These calculated values have been blurred a little, so none is exact

approximate HSE06 gives the Al_Hf–Ta_Hf center in monoclinic HfO2 (P21/c, No. 14) an E_b (energy released on pairing) for neutral defects of 4.26 eV.